Surrogate-model predictions

[ML-estimated HSE06 hybrid DFT] β-Ga2O3 (C2/m), V(O)-Sb(Ga) (remark: shallow levels aren't counted): (+/0) thermodynamic transition level above the valence band edge = 3.43 eV
[ML-predicted HSE06 hybrid DFT] wurtzite BeO, Be-vacancy-assisted migration of Be-site Cu, -2 charge state: migration barrier = 1.93 eV
[surrogate HSE06 hybrid DFT] monoclinic HfO2 (P21/c), F(O)-Cd(Hf) (remark: shallow levels aren't counted): (+/0) thermodynamic transition level below the conduction band edge = 4.87 eV
[surrogate r2SCAN meta-GGA] ZnSe, migration of the W interstitial, +1 charge state: migration barrier = 0.67 eV